Estimates for ideal, clean interfaces

According to estimated r²SCAN+rVV10, calcium selenide (100)/magnesium tantalate (100) has a work of separation (WoS) of 0.49 J m-2.
At the estimated r²SCAN+rVV10 level, I222 Ag2BaSnS4(001) on P4/mmm K2PdCl4(001) shows a work of separation (WoS) of 0.32 J m-2.
At the estimated r²SCAN+rVV10 level, SrSn (001)/magnesium tungstate (010) (remark: this method failed a lab check: work of separation) shows a work of separation (WoS) of 0.56 J m-2.
At the estimated r²SCAN+rVV10 level, Hf-terminated strontium hafnate (101) with a cobalt aluminide (110) overlayer (remark: this method failed a lab check: a work of adhesion's change between two substrates) shows an interfacial cleavage energy of 1.72 J m-2.
At the estimated r²SCAN+rVV10 level, copper (110)/silver (100) shows a work of separation (WoS) of 2.58 J m-2.
At the estimated r²SCAN+rVV10 level, niobium digermanide (0001)/zirconium dihydride (112) shows a work of separation (WoS) of 2.59 J m-2.
At the estimated r²SCAN+rVV10 level, PdCoO2 (0001)/platinum (100) shows a work of separation (WoS) of 4.63 J m-2.
At the estimated r²SCAN+rVV10 level, Fm-3m Co2MnSi(110) on P4/nmm CuMnAs(001) shows a work of separation (WoS) of 3.54 J m-2.
At the estimated r²SCAN+rVV10 level, TaMoN (001)/dysprosium oxytelluride (101) (remark: this method failed a lab check: work of separation) shows a work of separation (WoS) of 1.14 J m-2.
According to estimated r²SCAN+rVV10, Im-3m Li(111) on Pm-3m FeNi3(100) has a work of separation (WoS) of 2.65 J m-2.
At the estimated r²SCAN+rVV10 level, F-43m ScNiSb(110) on Ama2 Sr2GeSe4(010) shows a work of separation (WoS) of 1.05 J m-2.
At the estimated r²SCAN+rVV10 level, samarium oxysulfide (01-11)/SnSb2Te4 (0001) shows a work of separation (WoS) of 0.29 J m-2.
According to estimated r²SCAN+rVV10, Pb(111) on N-ended MoN(11−20) (δ-MoN structure) (remark: this method has passed no lab check, and failed one on pairs that react) has an interfacial cleavage energy of 0.76 J m-2.
According to estimated r²SCAN+rVV10, zinc tin antimonide (110)/CsCuO (110) has a work of separation (WoS) of 0.38 J m-2.
According to estimated r²SCAN+rVV10, dinickel silicide (001)/disilicon dinitride oxide (100) (remark: this method failed a lab check: work of separation) has a work of separation (WoS) of 2.55 J m-2.
According to estimated r²SCAN+rVV10, indium (101)/silver bromide (100) (remark: this method failed a lab check: work of separation) has a work of separation (WoS) of 0.71 J m-2.
At the estimated r²SCAN+rVV10 level, Hf3Te2 (001)/cubic strontium zirconate (100) (remark: this method failed a lab check: work of separation) shows a work of separation (WoS) of 0.45 J m-2.
At the estimated r²SCAN+rVV10 level, C2 Ni5Ge3(100) on R-3m CuAlO2(11-20) (remark: this method failed a lab check: work of separation) shows a work of separation (WoS) of 1.52 J m-2.
At the estimated r²SCAN+rVV10 level, YMg (100)/sodium chloride (100) (remark: this method failed a lab check: work of separation) shows a work of separation (WoS) of 0.7 J m-2.
At the estimated r²SCAN+rVV10 level, YbHg (110)/Bi4Se3 (0001) shows a work of separation (WoS) of 1.23 J m-2.
According to estimated r²SCAN+rVV10, P63/mmc Mg(0001) on P-3m1 MgBr2(0001) (remark: this method failed a lab check: work of separation) has a work of separation (WoS) of 0.15 J m-2.
At the estimated r²SCAN+rVV10 level, R-3m RbYS2(10-14) on P212121 As2O5(100) shows a work of separation (WoS) of 1.48 J m-2.
At the estimated r²SCAN+rVV10 level, magnesium oxide (100)/platinum diphosphide (100) shows a work of separation (WoS) of 0.63 J m-2.
At the estimated r²SCAN+rVV10 level, zirconium monotelluride (10-10)/LaPb3 (110) shows a work of separation (WoS) of 0.85 J m-2.